Neural-network predictions (not calculations).

Within ML-r²SCAN+U, Ba3Cu4Tc2O9 (space group C2/m) is found to have an estimated band gap of 0.75 eV. MnRuSi2 (space group Pmma) was studied in ML-r2SCAN, where its formation energy equals -0.42 eV per atom. Within ML-r²SCAN+rVV10, bilayer Na2Sn(OH)6 (remark: this method failed a lab check) is found to have a work of separation of 0.434 J/m². Eu on Pt's site in SrPt2GeS4 (space group P3221) was studied in ML-r²SCAN with HSE06 band edges (remark: further charges may be stable), where its transition level above valence band (+1/0) equals 0.93 eV. Within ML-HSE06, SrAuBeGeTe4 (space group I-4) is found to have a formation energy of -0.55 eV per atom. Y3Ta6BiO2 (space group P4/mmm) was studied in ML-r2SCAN, where its bulk modulus equals 129 GPa. t-HfO2(001)/zircon-type HfSiO4(110) was studied in ML-r²SCAN+rVV10 with HSE06 band edges, where its valence offset (film less substrate) equals 0.25 eV. Ni_i in MgGeO3 (magnesium metagermanate) (space group P2_1/c) was studied in an ML model of the study of a defect (r²SCAN, against HSE06's band edges) (remark: further charges may be stable), where its defect's formation energy in mid-gap, under the growth that favours it equals 1.74 eV. Rh(111) on a Mo2N(101) (anti-anatase structure) substrate was studied in ML-r²SCAN+rVV10 (remark: this method failed a lab check), where its work of separation equals 4.04 J/m². the amorphous SiO2/HfO2 interface modified by an oxide layer of 75 at.% Ba and 25 at.% Ga on a cation basis was studied in ML-r2SCAN (remark: a learned potential made the glass; this method failed a lab check; the HfO2 is largely crystalline), where its threshold shift equals -1.064 V. N_O in MgAl2O4 (magnesium aluminum oxide) (space group P3m1) was studied in an ML model of the study of a defect (r²SCAN, against HSE06's band edges) (remark: further charges may be stable), where its defect's formation energy in mid-gap, under the growth that favours it equals 1.34 eV. AlAs0.6875P0.3125/In0.0625Al0.3125Ga0.625P on GaAs0.5625P0.4375(001) was studied in ML-HSE06 with spin–orbit coupling (remark: this method failed a lab check), where its electron barrier from the first layer into the second equals 0.15 eV. Within ML-HSE06 with spin–orbit coupling, the junction between MgSe and In0.375Ga0.625As, (001) orientation, at the in-plane lattice constant of GaAs (remark: this method failed a lab check) is found to have a hole barrier from the first layer into the second of -1.87 eV. O vacancy hopping in Y4In2O (space group P2_1/m) (path: the easiest) was studied in ML-r²SCAN+rVV10 on a learned potential's paths, where its migration barrier equals 2.21 eV. glassy As0.47Te0.44In0.09 was studied in ML-r²SCAN with HSE06's shift (remark: a learned potential made the glass; this method failed a lab check), where its estimated Tauc gap equals 0.72 eV. Ti4O2Y3 (space group R-3m) was studied in ML-r2SCAN, where its formation energy equals -1.32 eV per atom.